Formula, Symmetry, System, Functional, Result
triclinic YScMg3, P-1, (01-1) surface plane, ML-RPBE, adsorption energy of C by RPBE 1.2 eV
rhombohedral AlGaGe4Se8, R-3m, (0001) surface plane, ML-RPBE, adsorption energy of CO by RPBE 0.0 eV
cubic La4Bi3, I-43d, (211) surface plane, ML-r2SCAN, adsorption energy of H by r2SCAN -1.0 eV
MgBe2As2, P-3m1, (10-16) surface, an ML model of the study of adsorption in HSE06 (starting from r2SCAN+rVV10's structures), adsorption energy of CO by HSE06 -0.6 eV
rhombohedral Al3AsSe3, R3m, (10-11) surface plane, an ML model of the study of adsorption in HSE06 (starting from r2SCAN's structures), adsorption energy of CO by HSE06 -0.6 eV
hexagonal Fe4Pd5, P63/mcm, (10-12) surface plane, ML-RPBE, adsorption energy of OOH by RPBE 2.9 eV
Ti3C2N, Immm, (010) surface, ML-r2SCAN, adsorption energy of F by r2SCAN -0.9 eV
Rh2CoAl4, I4/mmm, (101) surface, ML-RPBE, adsorption energy of CH3 by RPBE 0.6 eV
orthorhombic Y2Te3, Fddd, (010) surface plane, an ML model of the study of adsorption in HSE06 (starting from r2SCAN+rVV10's structures), adsorption energy of S by HSE06 -0.3 eV
rhombohedral ScInN2, R-3m, (10-14) surface plane, an ML model of the study of adsorption in HSE06+D4 (starting from r2SCAN's structures), adsorption energy of Cl by HSE06+D4 -0.5 eV
cubic LaSb, Fm-3m, (100) surface plane, ML-RPBE, adsorption energy of N by RPBE 0.8 eV
monoclinic Sr3Ni4, C2/m, (10-1) surface plane, ML-RPBE, adsorption energy of CO by RPBE -1.6 eV
monoclinic Ba8RhAg2, C2/m, (20-1) surface plane, an ML model of the study of adsorption in HSE06+D4 (starting from r2SCAN's structures), adsorption energy of H by HSE06+D4 -0.7 eV
orthorhombic LuPdAl, Imma, (010) surface plane, an ML model of the study of adsorption in HSE06 (starting from r2SCAN+rVV10's structures), adsorption energy of S by HSE06 -3.0 eV
orthorhombic TmPdAs, Pnma, (001) surface plane, ML-RPBE, adsorption energy of O by RPBE -1.0 eV
monoclinic Ca8Pt2Ga, C2/m, (131) surface plane, ML-RPBE, adsorption energy of OH by RPBE -2.2 eV